{"compound": "hexagonal BiCdAu2", "space_group": "P-6m2", "system": "(20-21) surface plane", "method": "ML-RPBE", "DFT (RPBE) adsorption energy for O* [eV]": 1.47}
{"compound": "orthorhombic AlCs2HF4", "space_group": "Pnma", "method": "ML-hybrid DFT (HSE06)", "high-frequency dielectric constant": 2.20}
{"compound": "orthorhombic Ca2SrF6", "space_group": "Cmc21", "method": "ML-DFT (r2SCAN)", "remark": "without LO-TO splitting", "top zone-centre optical mode [cm⁻¹]": 437}
{"compound": "cobalt-tantalum-hafnium-boron amorphous alloy (77 at.% Co, 12 at.% Ta, 7 at.% Hf and 4 at.% B)", "method": "ML-DFT (r2SCAN)", "remark": "a learned potential made the glass; the modulus is about 15% above a fully relaxed glass's", "Young's modulus (Y) [GPa]": 158}
{"compound": "triclinic Al4Si2C5", "space_group": "P1", "system": "C and Si on each other's sites, charge: 0", "method": "ML-DFT (r2SCAN)", "energy required to interchange two atoms on nearby lattice sites [eV]": 5.47}
{"compound": "BaHf0.75Ge0.25O3/LaGaO3 on Ba0.5Ca0.5TiO3(001)", "method": "an ML model of a dielectric-dependent hybrid+SOC", "remark": "this method failed a lab check", "valence band discontinuity ΔEv (positive if higher in BaHf0.75Ge0.25O3) [eV]": -0.23}
{"compound": "monoclinic Ag2GeTeS2", "space_group": "Cc", "system": "(110) surface plane", "method": "ML-DFT (r2SCAN)", "surface energy [J m-2]": 0.28}
{"compound": "amorphous Si49B41Al10 oxynitride with 26% N", "method": "ML-r2SCAN+rVV10", "remark": "a learned potential made the glass", "energy of formation ΔEf [eV atom⁻¹]": -2.27}
{"compound": "body-centered cubic Tc", "system": "dilute W solute", "method": "ML-DFT (r2SCAN)", "solution energy relative to the elemental solute [eV]": -0.45}
{"compound": "cubic Rb2S", "space_group": "Fm-3m", "system": "barium on the rubidium site (BaRb)", "method": "ML-DD-RSH-CAM", "remark": "further charges may be stable", "(0/+) level relative to the valence band maximum [eV]": 4.40}
{"compound": "rhombohedral Ir2Cr2C", "space_group": "R-3m", "system": "(01-12) surface plane", "method": "ML-DFT (r2SCAN)", "surface energy [J m-2]": 2.53}
{"compound": "a-Si18.5Ta10.9Sc3.6O60.9N6", "method": "an ML model of a learned potential", "specific mass [g/cc]": 4.16}
{"compound": "a-Ti23.2Si8.1Y7.3O36.8N24.5", "method": "an ML model of a learned potential", "specific mass [g/cc]": 4.37}
{"compound": "tetragonal CoK2CsO2", "space_group": "I4/mmm", "method": "ML-r2SCAN and HSE06", "low-frequency dielectric constant": 10.6}
{"compound": "tetragonal PtCoCuO4", "space_group": "P4122", "system": "for T = 300 K", "method": "ML-r2SCAN+U", "lattice thermal conductivity κl in the absence of isotopic disorder [W m-1 K-1]": 8.0}
{"compound": "CsHgAlTe3", "space_group": "P21/c", "system": "Te vacancy, in the growth that favours it most", "method": "ML-r2SCAN with HSE06 band edges", "remark": "further charges may be stable", "defect formation enthalpy with the Fermi energy at midgap [eV]": 1.03}
{"compound": "Cmcm Pd3Te2(010)/Pm-3n Nb3Au(100)", "method": "ML-r2SCAN+rVV10", "remark": "this method failed a lab check", "work of separation [J m-2]": 3.40}
{"compound": "orthorhombic Rh2TiGeN", "space_group": "Cmcm", "method": "ML-DFT (r2SCAN)", "ħω_p [eV]": 3.39}
{"compound": "crystalline TaWN2 gate on a-Al2O3", "method": "ML-DFT (r2SCAN)", "remark": "a learned potential made the glass", "unrelaxed work of separation [J m-2]": 1.18}
{"compound": "monolayer PtS2 on TiTe2", "method": "ML-r2SCAN+rVV10 with HSE06 band edges", "remark": "this method failed a lab check", "Schottky barrier Φn [eV]": 0.79}
{"compound": "rhombohedral Fe2CrCa6Na3N9", "space_group": "R3", "system": "(01-15) surface plane, from the bulk band edges", "method": "ML-DFT (r2SCAN)", "ionization potential [eV]": 2.46}
{"compound": "KBr", "space_group": "Fm-3m", "method": "ML-DFT (r2SCAN)", "mh [m₀]": 2.81}
{"compound": "CNSOF5", "space_group": "P-1", "method": "ML-DFT (r2SCAN)", "formation energy from the elements [eV atom⁻¹]": -1.31}
{"compound": "tetragonal TlGeAsO6", "space_group": "P4mm", "method": "ML-r2SCAN and r2SCAN+rVV10", "high-frequency dielectric constant": 4.88}
{"compound": "monoclinic RuIn2K2O6", "space_group": "C2/m", "method": "ML-hybrid DFT (HSE06)", "estimated E_gap [eV]": 1.83}
{"compound": "tetragonal Zr2Hf3K10O15", "space_group": "P4122", "method": "ML-DFT (r2SCAN)", "average electron effective mass [m₀]": 0.62}
{"compound": "NbSn2/ZnO(0001) stack", "method": "ML-r2SCAN with HSE06 band edges", "remark": "this method failed a lab check", "Schottky barrier Φn [eV]": -0.66}
{"compound": "monoclinic Co2HfO3Cl2", "space_group": "P21/m", "method": "ML-r2SCAN+U+rVV10", "average electron effective mass [m₀]": 18.6}
{"compound": "C6H20Cl4S4", "space_group": "P-1", "method": "ML-r2SCAN+rVV10", "mh [m₀]": 6.6}
{"compound": "amorphous Al56Si39P5 oxide", "method": "ML-r2SCAN+rVV10", "remark": "a learned potential made the glass", "energy of formation ΔEf [eV atom⁻¹]": -3.04}
{"compound": "orthorhombic CeK2AsSe4", "space_group": "Cmm2", "method": "ML-r2SCAN+rVV10", "average electron effective mass [m₀]": 0.89}
{"compound": "Fm-3m NaCl(100) on P4/nmm BiOBr(001)", "method": "ML-r2SCAN+rVV10 with HSE06 band edges", "valence band discontinuity ΔEv (positive if higher in NaCl) [eV]": 0.28}